Estimated by a model fitted to DFT

According to surrogate HSE06, the 1NN complex of a single Te atom replacing O with the Mn-on-Al substitution in alpha-Al2O3 has a defect-pair binding energy for Mn_Al(+2) + Te_O(+2) → Mn_Al–Te_O(+4) of 0.16 eV.
According to estimated HSE06, the Be_Hf-Nb_Hf pair in monoclinic HfO2 has a complex binding energy for total charge +1 of 0.37 eV.
According to ML-estimated r2SCAN, interstitial Ge atoms in the 0 charge state in Sc2O3 (bixbyite) has a migration enthalpy of 1.02 eV.
According to ML-HSE06, the F_i-Li_i pair in bulk 2H-MoS2 has a binding energy of the pair in charge state 0 of 0.6 eV.
According to ML-estimated HSE06, substitutional Zr on the W site paired with the N-on-S substitution at nearest-neighbour distance in 2H-WS2 (space group P63/mmc) has a binding energy of the neutral pair of 0.43 eV.
According to surrogate HSE06, Sn in place of one Zr atom paired with interstitial H in monoclinic ZrO2 (remark: shallow levels aren't counted) has a location of ε(+1/-1) above the valence band edge of 3.82 eV.
According to ML-estimated HSE06, As replacing a N atom next to a vacant Al site in wurtzite AlN has a binding energy (positive if they attract) (As_N(0) + v_Al(-2) → As_N–v_Al(-2)) of 2.56 eV.
According to ML-predicted HSE06, a complex of a Cl_i interstitial and a lithium interstitial in monoclinic Ga2O3 has a complex binding energy with E_F at the conduction band's bottom of 0.9 eV.
According to surrogate HSE06, substitutional Fe on the Ga sublattice paired with a Ni_i interstitial in wurtzite GaN has a binding energy (positive if they attract) (Fe_Ga(0) + Ni_i(0) → Fe_Ga–Ni_i(0)) of 0.52 eV.
According to ML-hybrid DFT (HSE06), Zn-site Ag paired with a vanadium interstitial in IGZO (space group P2/m) (long-range-ordered alloy) (remark: shallow levels aren't counted) has a (+/0) defect level above the top of the valence band of 2.83 eV.
At the surrogate HSE06 level, one Zr atom in place of a host In atom next to Ca substituting for In in c-In2O3 (remark: shallow levels aren't counted) shows a +1/0 level relative to the VBM of 0.32 eV.
According to ML-predicted HSE06, an As_Ga substitution next to calcium replacing a gallium atom in ZB GaAs (remark: shallow levels aren't counted) has an energy of the +1/0 transition above the valence band top of 0.79 eV.
At the ML-estimated HSE06 level, the first-neighbour pair formed by Mg occupying one Ga site and Li substituting for Ga in zinc-blende GaP (remark: shallow levels aren't counted) shows a -1/-2 level below the conduction band minimum of 1.72 eV.
At the ML-HSE06 level, Y substituting for Si with a single Cd atom replacing Si as its nearest neighbour in β-Si3N4 (remark: shallow levels aren't counted) shows a transition level below conduction band (-2/-3) of 3.23 eV.
At the estimated HSE06 level, N on C's site next to Ta on C's site in 4H-SiC (space group P63mc) (remark: shallow levels aren't counted) shows a +2/+1 charge-state transition energy above the VBM of 2.26 eV.
According to estimated HSE06, the first-neighbour pair formed by As occupying one O site and a single Ti atom replacing Zr in HfZrO4 (space group Pc) (an ordered alloy) (remark: shallow levels aren't counted) has a location of ε(-2/-3) above the valence band edge of 5.33 eV.
According to ML-estimated HSE06, a complex of indium in place of one zinc atom and niobium replacing a zinc atom in wurtzite ZnO (space group P63mc) has a pair binding energy at total charge +4 of -1.28 eV.
At the estimated HSE06 level, a complex of O substituting for Ge and a Mn atom at an interstitial site in germanium shows a binding energy (positive if they attract) (O_Ge(0) + Mn_i(0) → O_Ge–Mn_i(0)) of 2.03 eV.
At the ML-HSE06 level, substitutional Sn on the Ge site next to a single Cr interstitial in SiGe, ordered as zinc blende (the real alloy is random) (remark: shallow levels aren't counted) shows a transition level above valence band (+2/+1) of 0.11 eV.
According to ML-HSE06, La substituting for Ti and the O monovacancy on neighbouring sites in anatase TiO2 (remark: shallow levels aren't counted) has a thermodynamic charge transition level (+2/+1) from the valence band of 0.87 eV.
At the estimated HSE06 level, Si occupying one S site next to Si occupying one S site in zinc-blende ZnS (space group F-43m) (remark: shallow levels aren't counted) shows a thermodynamic +2/+1 level above the valence band of 0.5 eV.
At the surrogate HSE06 level, S on O's site next to interstitial H in rutile GeO2 shows a binding energy of the complex formed via S_O(0) + H_i(+1) → S_O–H_i(+1) of 0.15 eV.
According to surrogate HSE06, S occupying one O site and a single Zr atom replacing La on neighbouring sites in A-type La2O3 (remark: shallow levels aren't counted) has a +1/-1 level relative to the VBM of 4.72 eV.
At the ML-predicted r2SCAN level, Pd in interstitial configuration in the +1 charge state in SnO2 (space group P42/mnm) (rutile) shows a migration enthalpy of 0.33 eV.